Estimates, from a fitted model

For each compound: ML-estimated volume per atom [Å³]; ML-estimated Debye temperature [K]; ML-estimated formation enthalpy per atom [eV/atom]
Ta5Pd (Fd-3m) 17.40 263 -0.14
VTe6 30.5 134 -0.13
Ba0.9Ca0.1Er2O4 15.20 378 -3.68
CoPd4O5 11.28 355 -0.81
H6VSbC4N2F6 11.45 254 -1.00
Br4C6CdHg4N6O6 19.52 156 -0.43
SbF4PBr6 (No. 15) 27.5 122 -1.22
Cs2LiIrGe6N6 17.50 335 -0.31
CsTeCl5 32.1 137 -1.20
Ge2Lu0.06Ho1.94Mg 21.9 331 -0.83
Ce4InSbS9 24.5 262 -1.82
Ti9Ga2Sn11 19.72 347 -0.41
Co2Si3 12.14 605 -0.39
Ta0.2Ti0.5N0.5O1.8 12.55 411 -2.26
Al0.32Co2.68O4 9.21 566 -1.55
BH4C6TeI3P2 19.45 168 0.03
Gd3IrBr3 28.4 175 -1.56
Na4Sn3Ge3Bi6S20 24.8 209 -0.58
YCuSi3 17.01 455 -0.48
C17F11S2 (No. 12) 12.78 220 -0.57
NaDy0.04Gd0.76Yb0.18Er0.02F4 13.14 349 -3.96
CePd3Si 17.64 228 -0.89
Ba2CrTaO6 13.33 460 -3.13
SbH9C3Se0.92Te0.08Cl4 15.14 186 -0.31